| Compound | Symmetry | Functional | Result |
|---|---|---|---|
| Al2BaSiSe6 | P1 | ML-r²SCANh | high-frequency dielectric constant 5.32 |
| SrHf15O31 | P1 | ML-DFT (r2SCAN) | high-frequency dielectric constant 4.42 |
| NbLiCs2S4 | C2/m | ML-hybrid DFT (HSE06) | high-frequency dielectric constant 3.59 |
| ZnDyCsTe3 | Amm2 | ML-DFT (r2SCAN) | electronic contribution to the dielectric constant from r2SCAN 5.90 |
| Al3LiSiSb2 | P3m1 | ML-DFT (r2SCAN) | electronic contribution to the dielectric constant from r2SCAN 11.5 |
| Ag2Cu4Th3Ra3Se4S8 | P-3m1 | ML-DFT (r2SCAN) | electronic contribution to the dielectric constant from r2SCAN 6.96 |
| SnCaSr | Pnma | ML-DFT (r2SCAN) | high-frequency dielectric constant 13.2 |
| ScCd2RbS4 | I-42m | ML-DFT (r2SCAN) | electronic contribution to the dielectric constant from r2SCAN 4.59 |
| RaNiSe2O8 | R-3 | ML-r²SCAN+U and HSE06 | high-frequency dielectric constant 3.08 |
| SnAu2K2S4 | P-1 | ML-r²SCAN and r²SCAN+rVV10 | high-frequency dielectric constant 4.79 |
| Mn4Ba3Te3AsS | P2_1 | ML-DFT (r2SCAN) | high-frequency dielectric constant 7.32 |
| VNi2BiO6 | Pnma | ML-DFT (r2SCAN) | electronic contribution to the dielectric constant from r2SCAN 5.71 |
| Mg2Ba2TeSe3 | C2 | ML-DFT (r2SCAN) | electronic contribution to the dielectric constant from r2SCAN 4.94 |
| BeCd2O3 | Imm2 | ML-DFT (r2SCAN) | electronic contribution to the dielectric constant from r2SCAN 4.77 |
| ReLaCs2N4 | Pmn2_1 | ML-hybrid DFT (HSE06) | high-frequency dielectric constant 4.44 |
| C7H16N2O4 | P21 | ML-r²SCANh | high-frequency dielectric constant 2.37 |
| VCrLa2S6 | P2_1/c | ML-r²SCAN and r²SCAN+rVV10 | high-frequency dielectric constant 9.6 |
| SbAs4Se8 | P1 | ML-DFT (r2SCAN) | electronic contribution to the dielectric constant from r2SCAN 10.8 |
| UK5S5 | C2/m | ML-r²SCAN and r²SCAN+rVV10 | high-frequency dielectric constant 3.89 |
| Cu2MgAs2O8 | P1 | ML-hybrid DFT (HSE06) | high-frequency dielectric constant 3.31 |
| ZrHgAg2O4 | Pmn2_1 | ML-DFT (r2SCAN) | electronic contribution to the dielectric constant from r2SCAN 5.65 |
| Lu2Mg3O6 | Fddd | ML-DFT (r2SCAN) | electronic contribution to the dielectric constant from r2SCAN 3.44 |
| IrAsO6Te | P2_1 | ML-DFT (r2SCAN) | electronic contribution to the dielectric constant from r2SCAN 5.62 |
| Cs8Mg3BeTi4O16 | Pm | ML-DFT (r2SCAN) | electronic contribution to the dielectric constant from r2SCAN 3.08 |